Machine-learning estimates, not calculations

[ML-predicted HSE06] h-BN [P63/mmc], interstitial K next to interstitial Li: association energy for K_i(+1) + Li_i(-1) → K_i–Li_i(0) = 2.42 eV